K4Au8Ga in C2/m, (100) surface by ML-r²SCAN → surface energy 0.46 J/m2
(10-14)-oriented BiLiS2 surface in R-3m, #166 by ML-r2SCAN+rVV10 → surface energy 0.42 J/m2
(10-1)-oriented Bi3YTe6 surface in P21/m, #11 by ML-r²SCAN → surface energy 0.20 J/m2
(11-20)-oriented FeCo2SbO6 surface in P3m1, #156 by ML-r²SCAN → surface energy 1.17 J/m2
(201)-oriented SmHfZr4GeTaO16 surface in P2221, #17 by ML-r²SCAN → surface energy 1.37 J/m2
Sn in Fd-3m, (100) surface by ML-r²SCAN → surface energy 0.70 J/m2
(001)-oriented HgCd2Al3SbAs2Se3 surface in Cm, #8 by ML-r2SCAN+rVV10 → surface energy 0.59 J/m2
(010)-oriented In15Sn8SbO40 surface in Cm, #8 by ML-r²SCAN → surface energy 1.08 J/m2
(11-20)-oriented Pt8Pd4HfY2Li surface in R-3m, #166 by ML-r²SCAN → surface energy 1.71 J/m2
Mg16Ca16OTe31 in Cmm2, (131) surface by ML-r²SCAN → surface energy 0.44 J/m2
(031)-oriented Pt2La surface in Imma, #74 by ML-PBEsol → surface energy 1.33 J/m2
(001)-oriented Na3PO4 surface in P-421c, #114 by ML-r²SCAN → surface energy 0.50 J/m2
(001)-oriented Ga9In8Al4NaCs2 surface in P-1, #2 by ML-r²SCAN → surface energy 0.35 J/m2
(102)-oriented CuAgSrSiTe4 surface in Pnma, #62 by ML-r²SCAN → surface energy 0.28 J/m2
(11-21)-oriented V2AlCe surface in P-3m1, #164 by ML-r²SCAN → surface energy 1.45 J/m2
HoMoO4Cl in R3m, (0001) surface by ML-r²SCAN → surface energy 0.27 J/m2